Approximate values from a learned model (not simulated directly):

tin selenide monolayer on an yttrium(10-10) electrode
functional: ML-r2SCAN+rVV10 with HSE06 band edges
remark: this method failed a lab check
electron barrier: 0.66 eV

Sb$_5$Se$_5$S$_2$ in C2/m, Va$_\text{S}^{×}$, S-rich conditions
functional: ML-r2SCAN
formation energy: 0.94 eV

Fe$_4$Hf$_4$Sr$_4$Ba$_4$S$_{11}$O$_{11}$ (100) in P4/mmm
functional: ML-r2SCAN+U
surface energy: 0.92 J/m²

amorphous 86.9B$_2$O$_3$–13.1ZnO (mol%)
functional: ML-r2SCAN
remark: a learned potential made the glass
static dielectric constant: 4.03

niobium(110) deposited on niobium pentoxide (110)
functional: ML-r2SCAN+rVV10
remark: this method failed a lab check
work of separation: 2.45 J/m²

amorphous Ti0.9Zr0.1O2 on 3C-SiC
functional: ML-r2SCAN with hybrid band edges
remark: a learned potential made the glass; this method failed a lab check
electron barrier: 0.77 eV

Nb$_2$CdO$_6$ in P2$_1$/c, Va$_\text{O}$, in the growth limit that most favours this defect
functional: ML-r2SCAN with HSE06 band edges
remark: further charges may be stable
formation energy with Fermi level in mid gap: -0.68 eV

SrTe3 in Cmcm, (010) surface
functional: ML-RPBE
adsorption energy of O by RPBE: 1.50 eV

C$_7$H$_5$LaO$_7$Ti in P-1
functional: ML-r2SCAN+rVV10
mean electron effective mass: 12.9 electron masses

calcium stannate/Ba$_{0.5}$Pb$_{0.5}$Zr$_{0.75}$Ge$_{0.25}$O$_3$ heterostructure grown on GdScO$_3$(001)
functional: an ML model of a dielectric-dependent hybrid + spin-orbit coupling
remark: this method failed a lab check
electron barrier from the first layer into the second: 0.64 eV

ZrAl3 on CdSe(000-1)
functional: ML-r2SCAN with HSE06 band edges
remark: this method failed a lab check
electron barrier: -0.01 eV

Cu with Se in solid solution (700 K)
functional: ML-r2SCAN
free energy of segregation to grain boundaries: -0.80 eV

R-3c TeO3(01-12) on Fm-3m CaS(100)
functional: ML-r2SCAN+rVV10 with HSE06 band edges
valence offset (film less substrate): -2.22 eV

ordered ZnSi$_{0.5}$Ge$_{0.5}$As$_2$ in I-4, 300 K
functional: ML-r2SCAN
isotopically pure lattice thermal conductivity: 20.4 W/(m K)

Bi$_3$LaTe$_6$ in P2$_1$/m, Mn$_\text{Bi}$
functional: ML-r2SCAN+rVV10 with HSE06 band edges
remark: further charges may be stable
transition level above valence band (0/-1): 0.16 eV

BaZnC$_2$N$_4$ in Pbca
functional: ML-HSE06
electronic permittivity: 3.33